- KAcSnS₄ (P2₁/m, monoclinic): ML-r²SCAN+rVV10 hole effective mass 0.91 m0
- Ca₆La₈In₁₇Ga₄ (P4/mmm, tetragonal): ML-r2SCAN meta-GGA formation energy from the elements -0.62 eV atom⁻¹